| formula | symmetry | theory | remark | result |
|---|---|---|---|---|
| YSiAgPt | P213 | ML-r2SCAN | without LO-TO splitting | top zone-centre optical mode 352 cm^-1 |
| CaSeO4 | Pnma | ML-r²SCAN+U+rVV10 | - | predicted band gap 4.6 eV |